All values below are estimates from a machine-learned model of what the named method would give, not calculations or measurements. Some random noise has been added.

At the estimated r2SCAN meta-GGA level, the bulk-to-interface segregation energy for an interstitial H atom at the interface between Li and Ge(110) (remark: an idealized interface) is about -1.1 eV.
For a single N interstitial at the boundary between Si(001) and a film of V3B2 (remark: an idealized interface), the segregation energy (energy change on moving the dopant from inside the semiconductor to its most stable interface site) at the estimated r2SCAN meta-GGA level of theory is -1.72 eV.
Estimated r2SCAN meta-GGA segregation energy per dopant atom for Te on the Ge sublattice at the interface of LaSi on Ge(110) (remark: an idealized interface): about -2.47 eV.
Applied to one Mo atom in an interstitial position at the interface that Si(111) forms with Hf5Si3 (remark: an idealized interface), estimated r2SCAN meta-GGA gives the interfacial segregation energy (energy at the preferred interface site, taking the semiconductor interior as zero) as about -3.22 eV.
Question: For Ga substituting for Si located at the Si(110)/Sn boundary (remark: an idealized interface), what is the best-site segregation energy (interface minus semiconductor interior) in estimated r2SCAN meta-GGA? Answer: -1.1 eV.
Next is HfMo2 (relaxed from COD 1522747) on Si(110) with an interstitial B atom at the interface (remark: an idealized interface), where estimated r2SCAN meta-GGA puts the segregation energy per atom (most stable interface position minus a position inside the semiconductor) at about -4.88 eV.
The estimated r2SCAN meta-GGA data give the segregation energy per dopant atom for a single W interstitial at the interface of Si(110) with an overlayer of Er3Si5 (AlB2 type with ordered vacancies) (remark: an idealized interface) as -2.8 eV.
With exchange and correlation described by estimated r2SCAN meta-GGA, the segregation energy (best interface site versus semiconductor bulk, negative values favour pile-up) for a single B interstitial located at the Si(001)/TiSe boundary (remark: an idealized interface) is -2.4 eV.
In this work, the segregation energy (final minus initial energy as the dopant leaves the semiconductor interior for the best interface site) for the Pt_i defect in the interfacial region of amorphous Nb2O5/Si(001) (remark: an idealized interface; a learned potential made the glass) at the estimated r2SCAN meta-GGA level is -1.96 eV.
For interstitial Al where Zn meets Si(110) (remark: an idealized interface), we find the estimated r2SCAN meta-GGA best-site segregation energy (interface minus semiconductor interior) to be about -2.4 eV.
System: an extra O atom between lattice sites at the plane of contact between V3Ge (relaxed from COD 1538974) and Si(110) (remark: an idealized interface); functional: estimated r2SCAN meta-GGA; dopant segregation energy (best interface site relative to the semiconductor interior, negative if the interface is preferred): 0.0 eV.
Evaluating the segregation energy (negative when the best interface site is more stable than a site inside the semiconductor) for the W interstitial at the plane of contact between Sc5Si3 and SiGe(001) (remark: an idealized interface) with estimated r2SCAN meta-GGA gives -1.7 eV.
With estimated r2SCAN meta-GGA, the bulk-to-interface transfer energy (dopant energy at the best interface site minus that in the semiconductor) for the PtGe/Si(111) heterointerface hosting substitutional Sn on the Si site (remark: an idealized interface) is -0.1 eV.
In estimated r2SCAN meta-GGA, the solute segregation energy (energy with the dopant at its preferred interface site less that with it in the semiconductor) associated with Sc at an interstitial site at the Si(001) face beneath a layer of ZrGe (FeB type) (remark: an idealized interface) is -4.0 eV.
